Machine-learning estimates, not calculations

{"compound": "Fd-3m LaNi2(110) grown on Cmcm ZrSi2(001)", "method": "ML-predicted r²SCAN+rVV10", "work of separation [J/m²]": 3.1}
{"compound": "Cmcm TiSi2(001) grown on Pnma Cr3C2(100)", "method": "ML-predicted r²SCAN+rVV10", "work of separation [J/m²]": 4.2}
{"compound": "Im-3m Na(110) grown on Pm-3m PrHg(110)", "method": "ML-predicted r²SCAN+rVV10", "work of separation [J/m²]": 0.9}
{"compound": "Im-3m W(100) grown on P-3m1 AgScSe2(10-12)", "method": "ML-predicted r²SCAN+rVV10", "remark": "this method failed a lab check: work of separation", "work of separation [J/m²]": 2.4}
{"compound": "I4/mcm CuAl2(110) grown on P63mc CuI(0001)B", "method": "ML-predicted r²SCAN+rVV10", "remark": "this method failed a lab check: work of separation", "work of separation [J/m²]": 0.3}
{"compound": "R-3m LiCoO2(0001) on R-3m RbLaSe2(11-20)", "method": "ML-predicted r²SCAN+rVV10", "work of separation [J/m²]": 1}
{"compound": "Fm-3m Th(110) grown on Imm2 Cu2SnTe3(010)", "method": "ML-predicted r²SCAN+rVV10", "work of separation [J/m²]": 2.6}
{"compound": "Re(0001)/ZrN(110) interface", "method": "ML-predicted r²SCAN+rVV10", "remark": "this method has passed no lab check, and failed one on pairs that react", "work of separation [J/m²]": 4.1}
{"compound": "Pm-3m MgPd(110) grown on Pm-3m MgAg(100)", "method": "ML-predicted r²SCAN+rVV10", "work of separation [J/m²]": 2}
{"compound": "Im-3m Cs(100) grown on Fm-3m HfO2(111)", "method": "ML-predicted r²SCAN+rVV10", "remark": "this method failed a lab check: work of separation", "work of separation [J/m²]": 0.6}
{"compound": "Pnma PbBr2(001) grown on Fm-3m Na2Se(111)", "method": "ML-predicted r²SCAN+rVV10", "work of separation [J/m²]": 0.5}
{"compound": "P63/mmc Zr(10-11) grown on Immm Rb2PtS2(011)", "method": "ML-predicted r²SCAN+rVV10", "remark": "this method failed a lab check: work of separation", "work of separation [J/m²]": 1.3}
{"compound": "P42/mnm Ti2N(110) on I41/amd GdVO4(100)", "method": "ML-predicted r²SCAN+rVV10", "remark": "this method failed a lab check: work of separation", "work of separation [J/m²]": 3}
{"compound": "P63/mcm Sc5Si3(0001) grown on F-43m AlP(111)A", "method": "ML-predicted r²SCAN+rVV10", "remark": "this method failed a lab check: work of separation", "work of separation [J/m²]": 2.4}
{"compound": "Im-3m W(110) on Pnnm CaCl2(100)", "method": "ML-predicted r²SCAN+rVV10", "remark": "this method failed a lab check: work of separation", "work of separation [J/m²]": 0.7}
{"compound": "I4/mmm NbGa3(101) on R-3m Ge4As2Te7(0001)", "method": "ML-predicted r²SCAN+rVV10", "remark": "this method failed a lab check: work of separation", "work of separation [J/m²]": 1.2}